Crystal  Symmetry  System  Functional  Remark  Transition level above valence band (+1/0) [eV]
Al2SeTe  Fdd2  Si on the Al site (Si_Al)  ML-DD-RSH-CAM  further charges may be stable  1.7
NaRbTe  P4/nmm  Nb on the Te site (Nb_Te)  ML-HSE06  further charges may be stable  1.4
La2S3  Fddd  interstitial H (H_i)  ML-r2SCAN+rVV10 with HSE06 band edges  further charges may be stable  2.2
C3H10N2O3  P21/c  native O interstitial (O_i)  ML-r2SCAN with HSE06 band edges  further charges may be stable  0.9
BaTiF6  R-3m  W on Ti's site  ML-HSE06  further charges may be stable  5.0
GaInO6Zn3  R3m  interstitial H (H_i)  ML-r2SCAN with HSE06 band edges  further charges may be stable  2.8
Ac4Al4GeO14  P21/m  Sn on the Al site (Sn_Al)  ML-r2SCAN with HSE06 band edges  further charges may be stable  4.4
NaZn2B3Te4O11  Imm2  O vacancy  ML-HSE06  further charges may be stable  0.8
AuFO  R-3  N on the O site (N_O)  ML-HSE06  further charges may be stable  0.2
BrF12Mn2Te  Cm  O on the F site (O_F)  ML-r2SCAN+rVV10 with HSE06 band edges  further charges may be stable  0.6
CaO5Re2  P-1  native Re interstitial (Re_i)  ML-r2SCAN with HSE06 band edges  further charges may be stable  1.0
Se4SrY2  C2/m  Se-on-Y antisite defect (Se_Y)  ML-r2SCAN with HSE06 band edges  further charges may be stable  0.8
Mg2O4Ta  I41/amd  Ta vacancy (V_Ta)  ML-r2SCAN with HSE06 band edges  further charges may be stable  0.5
tilasite (AsCaFMgO4)  -  S on the F site (S_F)  ML-HSE06  further charges may be stable  3.2
P2Zn3  Ia-3  P-on-Zn antisite defect (P_Zn)  ML-r2SCAN with HSE06 band edges  further charges may be stable  0.7
AgInTeSe  Cc  F on Te's site  ML-r2SCAN+rVV10 with HSE06 band edges  further charges may be stable  0.9
Ag8Bi4S15Te3  P1  S vacancy (V_S)  ML-DD-RSH-CAM  further charges may be stable  0.7
Cd2SSe2Zn  Cmc21  Pd on the Cd site (Pd_Cd)  ML-HSE06  further charges may be stable  0.2
O7Si2Y2  P21/c  Hf on the Y site (Hf_Y)  ML-HSE06  further charges may be stable  5.8
SSe  P42/m  Cl on the S site (Cl_S)  ML-DD-RSH-CAM  further charges may be stable  1.0
C7H14BrNO  P-1  H-on-C antisite defect (H_C)  ML-r2SCAN with HSE06 band edges  further charges may be stable  1.4
InGa7O12  P-1  Ir on Ga's site  ML-HSE06  further charges may be stable  2.3
K2MnHf2Se6  C2/m  Br on Se's site  ML-r2SCAN+rVV10 with HSE06 band edges  further charges may be stable  1.9
In8As7P  F-43m  interstitial P  ML-HSE06  further charges may be stable  0.4